Estimated by a model fitted to DFT

{"formula": "LaPt2 (110) (Fd-3m) on boron nitride (110) (F-43m)", "xc": "ML-r2SCAN+rVV10", "remark": "this method failed a lab check: work of separation", "work of separation [J/m2]": 1.6}
{"formula": "holmium monotelluride (100) (Fm-3m) on tungsten disilicide (001) (I4/mmm)", "xc": "ML-r2SCAN+rVV10", "work of separation [J/m2]": 1.8}
{"formula": "Ag3Sn (001) (Pmmn) on Bi2Te2Se (0001) (R-3m)", "xc": "ML-r2SCAN+rVV10", "remark": "this method failed a lab check: work of separation", "work of separation [J/m2]": 0.4}
{"formula": "I-42d AgGaTe2(103) on Fm-3m Cs2GeF6(111)", "xc": "ML-r2SCAN+rVV10", "work of separation [J/m2]": 0.1}
{"formula": "cobalt disilicide (111) (Fm-3m) on zirconium nitride (100) (Fm-3m)", "xc": "ML-r2SCAN+rVV10", "work of separation [J/m2]": 2.3}
{"formula": "Nb3Se4 (11-20) (P63/m) on titanium disulfide (0001) (P-3m1)", "xc": "ML-r2SCAN+rVV10", "remark": "this method failed a lab check: work of separation", "work of separation [J/m2]": 0.3}
{"formula": "YNi2 (110) (Fd-3m) on barium magnesium niobate (11-20) (P-3m1)", "xc": "ML-r2SCAN+rVV10", "remark": "this method failed a lab check: work of separation", "work of separation [J/m2]": 1.9}
{"formula": "Ir3Si (001) (I4/mcm) on nickel monosilicide (001) (Pnma)", "xc": "ML-r2SCAN+rVV10", "work of separation [J/m2]": 4.6}